Estimates, from a fitted model

# ML-estimated band gap [eV]
In0.4Ga0.31As0.69P0.6: 0.93
SnCrSe4: 0.68
La2.4Nd1.6Ge3S12: 2.62
Cu5.4Na0.6PdO8: 0.94
Sb1.3As0.7O3: 3.56
Cu2Si0.2Ge0.8Se3: 1.07
AgAl3K2Se6: 2.76
Tl1.5Li0.5Cd3Te4: 1.36
TlGd9In4S20: 2.17
Pd0.2Cu0.8AsP: 1.03
R-3m InKSi2S6: 2.94
Bi2Se2.51S0.49: 0.38
Cu3Ge2IrSe3S4: 1.16
F-43m GaAs0.7Tl0.3: 0.42
In0.99Al0.01As: 0.41
Ga5Cd4AgTe12: 1.28
ZnN2O6: 4.50
PtEr6S4Se6: 1.26
Zr0.9Ta1.1N3.03O0.12: 1.70
Kr0.7Pm0.3: 3.98
GaMg2AgTe4: 1.90
Na3SmAs2S8: 2.24
Li0.8K0.2MgVO4: 3.39
Ge0.7Al0.3O2: 5.44